Approximate values from a learned model for real and hypothetical materials (not calculations):

ML-DFT-HSE06 run on K3AlAsS18 [P21, #4] finished: estimated energy band gap = 2.44 eV
an ML model of a dielectric-dependent hybrid + SOC run on β-Al1.5Ga0.5O3/β-Al0.75Ga1.25O3 on β-Al0.5Ga1.5O3(001) (remark: this method failed a lab check) finished: conduction band discontinuity ΔEc (positive if higher in β-Al0.75Ga1.25O3) = -0.67 eV
ML-r2SCAN+rVV10 run on LiCs(NH2)2 [Pm, #6] finished: conduction-band effective mass = 0.45 m_e
ML-DFT-r2SCAN run on amorphous In0.71Si0.17Zn0.12Ox (remark: a learned potential made the glass) finished: ε(0) = 13.7